Estimates from a network trained on simulations for known or invented materials (not simulated directly)

According to ML-r2SCAN, Sr2HgSn (Fm-3m) has a m_e* of 0.146 m_e.
At the ML-r2SCAN+rVV10 level, Cs2OsBr2Cl2O2 (P-1) shows a m_e* of 10.0 m_e.
According to ML-r2SCAN, stannite Cu2MgSnS4 has a m_e* of 0.180 m_e.
According to ML-r2SCAN, TaSeO5 (P1) has a m_e* of 1.71 m_e.
According to ML-r2SCAN, MgPdTeO6 (P312) has a m_e* of 2.01 m_e.
At the ML-r2SCAN level, GdCdTiSbO7 (Imma) shows a m_e* of 0.82 m_e.
At the ML-r2SCAN+rVV10 level, C16H13BrGe4 (P-1) shows a m_e* of 2.52 m_e.
At the ML-r2SCAN+rVV10 level, RbLiTcI6 (P-31c) shows a m_e* of 7.7 m_e.
According to ML-r2SCAN+rVV10, (H3O)In(HPO3)2 (P6_3mc) has a m_e* of 0.68 m_e.
According to ML-r2SCAN+rVV10, C20H18 (C2) has a m_e* of 3.6 m_e.
At the ML-r2SCAN level, Ba9Nb2S(CN2)N8 (P-1) shows a m_e* of 1.62 m_e.
According to ML-r2SCAN, ordered Ca0.8Sr0.2O (I4/m) has a m_e* of 0.59 m_e.
At the ML-r2SCAN+U level, La8ZnCu7O20 (C2/c) shows a m_e* of 2.8 m_e.
According to ML-r2SCAN, Ra3Sn2O7 (I4/mmm) has a m_e* of 0.29 m_e.
At the ML-r2SCAN+rVV10 level, Ba2ZnSe2SF8 (P-4m2) shows a m_e* of 0.89 m_e.
At the ML-r2SCAN+rVV10 level, Y5InSe8 (I-4) shows a m_e* of 0.86 m_e.
At the ML-r2SCAN level, Mg2Be2TiN4 (P2_1/m) shows a m_e* of 0.87 m_e.
According to ML-r2SCAN+rVV10, C24H30N4NiO2 (P-1) has a m_e* of 11.1 m_e.
At the ML-r2SCAN level, GaGe6As (I-42m) shows a m_e* of 0.075 m_e.
At the ML-r2SCAN+U level, Fe2MoSe2O6F7 (P4/nmm) shows a m_e* of 15.7 m_e.
At the ML-r2SCAN+rVV10 level, C3H5PdN4S (P21/c) shows a m_e* of 5.8 m_e.
According to ML-r2SCAN+U+rVV10, CaHfCl6 (C2/m) has a m_e* of 1.85 m_e.
According to ML-r2SCAN+rVV10, Yb2SnTeCl2O6 (Cm) has a m_e* of 36 m_e.
According to ML-r2SCAN, CsK(NH2)2 (P2/m) has a m_e* of 0.44 m_e.
According to ML-r2SCAN+rVV10, NiH6PbCO6 (P2_1/c) has a m_e* of 3.7 m_e.
According to ML-r2SCAN, K2Na2Y4Nb2O13 (C2/c) has a m_e* of 7.8 m_e.
According to ML-r2SCAN+rVV10, MgScInS4 (P2/c) has a m_e* of 0.64 m_e.
At the ML-r2SCAN+rVV10 level, C9H12N4O4Se (P-1) shows a m_e* of 6.2 m_e.
According to ML-r2SCAN+rVV10, Rb3NbSTe3 (P-4m2) has a m_e* of 1.12 m_e.
According to ML-r2SCAN, Sr6N3BrF2 (P-3m1) has a m_e* of 0.45 m_e.
According to ML-r2SCAN+rVV10, C12H9N3O2S (P-1) has a m_e* of 6.7 m_e.
At the ML-r2SCAN+U level, ZrO(CO3) (Pbcm) shows a m_e* of 1.74 m_e.